Surrogate-model predictions

| crystal | theory | remark | interfacial work of separation [J m⁻²] |
|---|---|---|---|
| Fd-3m LiGa(111) on F-43m CdS(111)B | ML-r2SCAN+rVV10 | this method failed a lab check: work of separation | 1.2 |
| β-KBiS2 (10-14) grown on skutterudite IrAs3 (100) | ML-r2SCAN+rVV10 | - | 0.5 |
| tetragonal Nb5Se4 (100) grown on cubic SiGe (110) | ML-r2SCAN+rVV10 | this method failed a lab check: work of separation | 1 |
| I-4 Ni3P(100) on Fm-3m TiC(100) | ML-r2SCAN+rVV10 | - | 3.1 |
| bcc Nb (110) grown on monoclinic Sc2Si2O7 (010) | ML-r2SCAN+rVV10 | this method failed a lab check: work of separation | 1.5 |
| tetragonal MoSi2 (110) grown on tetragonal HfO2 (101) | ML-r2SCAN+rVV10 | this method failed a lab check: work of separation | 1.3 |
| Au(111) on Sr-ended SrHfO3(010) (orthorhombic perovskite structure) | ML-r2SCAN+rVV10 | this method failed a lab check: a work of adhesion's change between two substrates | 0.8 |
| B2 TiTc (110) grown on tetragonal MoO2 (100) | ML-r2SCAN+rVV10 | - | 3.5 |
| rhombohedral Sb (01-15) grown on orthorhombic Ag2BaSnSe4 (010) | ML-r2SCAN+rVV10 | this method failed a lab check: work of separation | 0.3 |
| TiAl (101)/SrF2 (111) (fluorite structure) stack | ML-r2SCAN+rVV10 | this method failed a lab check: a work of adhesion's change between two substrates | 0.5 |
| tetragonal YSi2 (101) grown on monoclinic AlNbO4 (20-1) | ML-r2SCAN+rVV10 | this method failed a lab check: work of separation | 1 |
| hexagonal Tm (0001) grown on cubic BaSe (100) | ML-r2SCAN+rVV10 | this method failed a lab check: work of separation | 0.9 |
| Co (0001)/SrSnO3 (001) (orthorhombic perovskite structure) stack | ML-r2SCAN+rVV10 | this method failed a lab check: a work of adhesion's change between two substrates | 2.2 |
| hexagonal Nb2GaC (0001) grown on MAX-phase Ti2AlN (0001) | ML-r2SCAN+rVV10 | - | 6 |
| bcc Nb (110) grown on kagome CoSn (10-10) | ML-r2SCAN+rVV10 | - | 3.6 |
| ZrSi2-type HfGe2 (010) grown on hexagonal WB2 (0001) | ML-r2SCAN+rVV10 | - | 4.5 |